Values estimated by a neural network for possibly hypothetical materials (not calculations):

When rhombohedral Sr2CaAl2As4 (space group R3m) is calculated with ML-r²SCAN and r²SCAN+rVV10, the high-frequency relative permittivity is 9.

When monoclinic MoTe3O12 (space group P21) is calculated with ML-HSE06 hybrid DFT, the high-frequency relative permittivity is 4.2.

When LaCoSeO6 (space group P312) is calculated with ML-r²SCAN+U, the high-frequency relative permittivity is 4.5.

When triclinic Mg10In2Te6Se9 (space group P-1) is calculated with ML-HSE06 hybrid DFT, the high-frequency relative permittivity is 6.6.

We ran ML-r2SCAN meta-GGA on trigonal ZnPtTeO6 (space group P312) and found that its electronic contribution to the dielectric constant from r2SCAN is 5.2.

When orthorhombic Zr2SeO7 (space group Pmn21) is calculated with ML-HSE06 hybrid DFT, the high-frequency relative permittivity is 3.5.

When orthorhombic ordered Sr0.5Ca0.5MgO2 (space group C2221) is calculated with ML-r2SCAN meta-GGA, the electronic contribution to the dielectric constant from r2SCAN is 3.3.

We ran ML-r²SCAN and r²SCAN+rVV10 on orthorhombic ordered Mg0.5Zn0.5Se (space group Pmn21) and found that its high-frequency relative permittivity is 5.2.

When Sr4Hf3ZrO12 (space group P31) is calculated with ML-r2SCAN meta-GGA, the electronic contribution to the dielectric constant from r2SCAN is 4.1.

We ran ML-r²SCANh on monoclinic La3Ga2SiAs3O15 (space group C2/c) and found that its high-frequency relative permittivity is 3.4.

We ran ML-r2SCAN meta-GGA on orthorhombic nickel metaphosphate (NiP2O6) (space group Pbcn) and found that its electronic contribution to the dielectric constant from r2SCAN is 3.1.

When ScTi2O4 (space group I41/a) is calculated with ML-r2SCAN meta-GGA, the electronic contribution to the dielectric constant from r2SCAN is 6.8.

When monoclinic zinc gallium selenide (ZnGa2Se4) (space group C2/m) is calculated with ML-r2SCAN meta-GGA, the electronic contribution to the dielectric constant from r2SCAN is 7.8.

When Zn2SiGeP4 (space group I-42d) is calculated with ML-r2SCAN meta-GGA, the electronic contribution to the dielectric constant from r2SCAN is 10.

We ran ML-r²SCANh on triclinic RuNb8Mo3O32 (space group P-1) and found that its high-frequency relative permittivity is 5.3.